Estimates, from a fitted model

Columns: ML-estimated atomic volume [Å³]; ML-estimated Debye temperature [K]; ML-estimated enthalpy of formation [eV/atom]; ML-estimated tensile modulus [GPa]; ML-estimated highest phonon frequency [cm⁻¹]
Sr3Fe2RuO9 12.0 443 -2.28 179 680
AgH12C6BrN10 11.0 236 0.10 15.1 3524
H4CSN2Cl2O 13.5 231 -0.24 13.7 3369
Sr5Al3BrO12 14.4 461 -3.01 130 805
C2LuN4Na 13.6 332 -0.72 66 2121
CaIn5Ru 23 226 -0.31 91 209
B2Cl6Ga6H4P2Se 21 194 -0.71 23.8 2156
InO3Tm 13.7 408 -2.95 176 633
Re3P 13.8 360 -0.21 373 392
AsBa2CdP 31 212 -1.02 57 243
C4N5S2.82Se0.18 14.8 238 0.41 16.7 2397
Bi4O5 17.2 215 -1.20 72 552
O7Tb2Zr2 13.2 521 -3.84 231 771
AsF6Te2 19.0 169 -1.76 22.4 594
BaDy2S4 25 272 -2.42 84 318
N3NaO8 12.4 277 -0.53 23.2 1643
PTm 22 345 -1.74 156 238
Mg2GeSe3.8O0.2 (space group Pnma) 24 263 -1.05 61 404
NdNiP2 17.6 396 -1.11 164 353
Cd0.3Mn0.7Se 26 190 -0.78 37.9 222
LaMo6Se8 21 255 -0.83 92 297
Ba2O6TeV 16.4 293 -2.54 78 844
AlClO4S 14.6 430 -2.09 68 1233
Bi4Cl2O5 18.6 194 -1.33 57 565
H3N3O18P6Sc4 12.1 521 -2.55 105 2073
CsAg2Br3 33 103 -1.03 13.8 169
In2Na2SbSe6 28 159 -0.73 27.1 251
Mo2CCl8 25 180 -0.90 21.3 930
SiB5H11C3 9.9 375 -0.19 21.2 2971
Rb2ZnH12Se1.5S0.5O14 11.7 272 -1.24 25.2 2858
O7Si10 15.6 568 -1.47 123 776
CdH4C2S2Br2O2 16.7 179 -0.54 16.1 2908